Estimates for ideal, clean interfaces

formula, method, remark, work of separation W_sep [J/m2]
TiTe2(0001) on top of CaWO4(112), estimated r2SCAN+rVV10, this method failed a lab check: work of separation, 0.3
Ba2Nb5O9(001) on top of RbAlF4(001), estimated r2SCAN+rVV10, this method failed a lab check: work of separation, 0.3
R-3 Mo3Te4(11-20) on F-43m LiZnP(110), estimated r2SCAN+rVV10, this method failed a lab check: work of separation, 0.5
YB-terminated YB2(11−21)–Ag(001) interface, estimated r2SCAN+rVV10, "this method has passed no lab check, and failed one on pairs that react", 1.9
Fm-3m Pt(111) on I4/mcm Mo5Ge3(110), estimated r2SCAN+rVV10, -, 4.7
tetragonal MoO2(100) on top of Rb2O(111), estimated r2SCAN+rVV10, this method failed a lab check: work of separation, 0.7
TiAl3(001) on top of Rh(111), estimated r2SCAN+rVV10, -, 5.2
TaNi2(110) on top of Al(111), estimated r2SCAN+rVV10, -, 3.8
Cmcm YGe3(010) on Fm-3m NbN(100), estimated r2SCAN+rVV10, -, 2
Pnma NiGe(001) on Fm-3m CoSi2(110), estimated r2SCAN+rVV10, -, 2.5
Cu3Al(001) on top of Ta2Si(112), estimated r2SCAN+rVV10, -, 3.9
P6/mmm NdGa2(0001) on I-42d AgAlTe2(110), estimated r2SCAN+rVV10, this method failed a lab check: work of separation, 1.7
I4/mcm V5Si3(100) on F-43m BP(110), estimated r2SCAN+rVV10, this method failed a lab check: work of separation, 3.2
FeB(001) on top of Mg(10-10), estimated r2SCAN+rVV10, -, 2.2
Au(111) on TiO2(001) (anatase structure), estimated r2SCAN+rVV10, this method failed a lab check: a work of adhesion's change between two substrates, 0.6
BiF3(100) on top of Ag2O3(110), estimated r2SCAN+rVV10, -, 0.8
P42/mnm CrO2(100) on P6/mmm TaB2(10-11), estimated r2SCAN+rVV10, -, 2.2
CoSi2(111) on top of tetragonal ZrO2(101), estimated r2SCAN+rVV10, this method failed a lab check: work of separation, 1.8
Ta2Se3(10-1) on top of Rh2P(111), estimated r2SCAN+rVV10, -, 1.1
P4/mmm NbIr(100) on Fm-3m RbF(100), estimated r2SCAN+rVV10, this method failed a lab check: work of separation, 0.8
Immm Na2PtO2(011) on Pbcm TlF(001), estimated r2SCAN+rVV10, -, 0.6
La2O2Te(101) on top of NaHoS2(0001), estimated r2SCAN+rVV10, -, 1.3
NbIr(100) on top of Sm(0001), estimated r2SCAN+rVV10, -, 4.1
P-31m CaSb2O6(10-11) on P-3m1 SrZn2P2(0001), estimated r2SCAN+rVV10, -, 1
Cu2GeTe3(101) on top of HfSi2(010), estimated r2SCAN+rVV10, -, 2.2
ZrRu(111) on top of PdSb2(111), estimated r2SCAN+rVV10, -, 3.8
Pm-3m Ti3AlC(100) on P4/mmm BaNb4O6(001), estimated r2SCAN+rVV10, -, 3.6
Nb2B3(010) on top of Hf(0001), estimated r2SCAN+rVV10, -, 4.3